Estimates from a network trained on simulations for materials that may not exist:

Ca3CdSe4 (P-62m) by ML-r²SCAN+rVV10 => me* 0.3 m_e
Cu2TiSe3 (P21/m) by ML-r²SCAN+rVV10 => me* 1.2 m_e
ordered Rb2PdBr1.6Cl2.4 (C2/m, No. 12) by ML-r²SCAN+rVV10 => me* 1.8 m_e
yttrium selenate (R-3c, No. 167) by ML-DFT (r2SCAN) => me* 0.8 m_e
Tl2Ni(CN)4 (P2_1/c, No. 14) by ML-DFT (r2SCAN) => me* 1.4 m_e
magnesium nickel manganese oxide (Mg14NiMnO16) (Pmmm, No. 47) by ML-r²SCAN+U => me* 13 m_e
SrB4Se7 (Pmn2_1, No. 31) by ML-DFT (r2SCAN) => me* 0.6 m_e
strontium scandium fluoride (Sr3Sc2F12) (P4/mbm, No. 127) by ML-DFT (r2SCAN) => me* 18 m_e
cadmium aluminum tantalum oxide (Cd2AlTaO6) (P2_1/c, No. 14) by ML-DFT (r2SCAN) => me* 0.4 m_e
cobalt manganese gallium oxide (CoMnGaO4) (P4_122, No. 91) by ML-r²SCAN+U => me* 1.3 m_e
copper(II) pyrophosphate (C2/m, No. 12) by ML-DFT (r2SCAN) => me* 8 m_e
SrMgV4Cu2O13 (Pmma, No. 51) by ML-r²SCAN+U => me* 5 m_e